Machine-learning estimates, not calculations

Pd on Si's site next to interstitial Si in diamond cubic Si (space group Fd-3m) was studied in surrogate HSE06, where its complex binding energy (positive means attraction) for p-type limit, E_F = E_v equals 1.39 eV.
The Y_{Si}–Sn_{Si} center in α-quartz silica was studied in ML-HSE06, where its complex binding energy (positive means attraction) for Sn_{Si}× + Y_{Si}• -> (Sn_{Si}–Y_{Si})• equals 0.48 eV.
Within ML-estimated HSE06, the Sr_{Hf}–Cu_{Zr} center in ordered Hf0.5Zr0.5O2 (space group Pc, no. 7) (ordered alloy phase) is found to have a complex binding energy (positive means attraction) for neutral pair from neutral constituents of 1.46 eV.
Within surrogate HSE06, As on N's site next to Ge on Al's site in wurtzite AlN (space group P63mc) is found to have a complex binding energy (positive means attraction) for As_{N}× + Ge_{Al}′ -> (As_{N}–Ge_{Al})′ of 0.9 eV.
In on Hf's site next to P on Hf's site in HfO2 (space group Pca21) was studied in ML-estimated HSE06, where its complex binding energy (positive means attraction) for In_{Hf}′ + P_{Hf}• -> (In_{Hf}–P_{Hf})× equals 0.45 eV.
Within surrogate HSE06, the Al_{i}–Ge_{Al} center in theta-alumina is found to have a complex binding energy (positive means attraction) for n-type limit, E_F = E_c of 1.84 eV.
Within ML-predicted HSE06, Ag on C's site next to Ge on C's site in C (space group Fd-3m) is found to have a complex binding energy (positive means attraction) for Ag_{C}′′′ + Ge_{C}× -> (Ag_{C}–Ge_{C})′′′ of -1.25 eV.
Within ML-predicted HSE06, Ga on Si's site next to P on Si's site in beta-Si3N4 (space group P63/m) is found to have a complex binding energy (positive means attraction) for neutral pair from neutral constituents of 4.95 eV.
Within ML-HSE06, Br on As's site next to In on Ga's site in cubic GaAs is found to have a complex binding energy (positive means attraction) for Br_{As}× + In_{Ga}× -> (Br_{As}–In_{Ga})× of 0.29 eV.
Within ML-HSE06, the Fe_{Ga}–Cd_{Ga} center in cubic gallium phosphide is found to have a complex binding energy (positive means attraction) for Cd_{Ga}′ + Fe_{Ga}× -> (Cd_{Ga}–Fe_{Ga})′ of 0.11 eV.
Within ML-predicted HSE06, the Re_{Mg}–Ba_{Mg} center in B1 magnesium oxide is found to have a complex binding energy (positive means attraction) for p-type limit, E_F = E_v of -0.62 eV.
The Cu_{i}–V_{B} center in c-boron nitride was studied in ML-HSE06, where its complex binding energy (positive means attraction) for V_{B}′′′ + Cu_{i}• -> (V_{B}–Cu_{i})′′ equals 5.85 eV.
An interstitial vanadium atom next to substitutional C on the O site in monoclinic zirconia was studied in ML-estimated HSE06, where its complex binding energy (positive means attraction) for C_{O}′′ + vanadium_{i}•• -> (C_{O}–vanadium_{i})× equals 2.04 eV.
Within ML-estimated HSE06, the La_{Sn}–Ga_{Sn} center in cassiterite (tin dioxide) is found to have a complex binding energy (positive means attraction) for neutral pair from neutral constituents of 1.12 eV.
Y on In's site next to interstitial Mn in bixbyite In2O3 (space group Ia-3) was studied in ML-predicted HSE06, where its complex binding energy (positive means attraction) for Y_{In}× + Mn_{i}• -> (Y_{In}–Mn_{i})• equals 0.13 eV.
Within estimated HSE06, Mo on Ga's site next to interstitial Cr in β-Ga2O3 (space group C2/m) is found to have a complex binding energy (positive means attraction) for Mo_{Ga}• + Cr_{i}• -> (Mo_{Ga}–Cr_{i})•• of -0.06 eV.
Within ML-estimated HSE06, the P_{La}–Al_{La} center in hexagonal lanthanum oxide is found to have a complex binding energy (positive means attraction) for neutral pair from neutral constituents of 0.5 eV.
Al on B's site next to Cu on B's site in cubic BAs (space group F-43m) was studied in ML-HSE06, where its complex binding energy (positive means attraction) for Al_{B}× + Cu_{B}• -> (Al_{B}–Cu_{B})• equals 0.05 eV.
The H_{i}–Si_{Sr} center in antiferrodistortive strontium titanate was studied in ML-HSE06, where its complex binding energy (positive means attraction) for neutral pair from neutral constituents equals 0.8 eV.
A vanadium substitutional next to an As substitutional in α-germanium was studied in estimated HSE06, where its complex binding energy (positive means attraction) for neutral pair from neutral constituents equals 1.43 eV.
The Zn_{Se}–Ag_{Zn} center in sphalerite zinc selenide was studied in estimated HSE06, where its complex binding energy (positive means attraction) for Ag_{Zn}′ + Zn_{Se}× -> (Ag_{Zn}–Zn_{Se})′ equals 0.57 eV.
The H_{i}–As_{Zn} center in wurtzite zinc oxide (space group P6_3mc, no. 186) was studied in estimated HSE06, where its complex binding energy (positive means attraction) for As_{Zn}• + H_{i}• -> (As_{Zn}–H_{i})•• equals -0.05 eV.
The N_{i}–N_{O} center in zirconium silicate (space group I4_1/amd, no. 141) was studied in ML-predicted HSE06, where its complex binding energy (positive means attraction) for N_{O}× + N_{i}•• -> (N_{O}–N_{i})•• equals 2.85 eV.
The F_{Te}–Al_{Cd} center in sphalerite-type cadmium telluride was studied in ML-HSE06, where its complex binding energy (positive means attraction) for Al_{Cd}• + F_{Te}• -> (Al_{Cd}–F_{Te})•• equals -0.05 eV.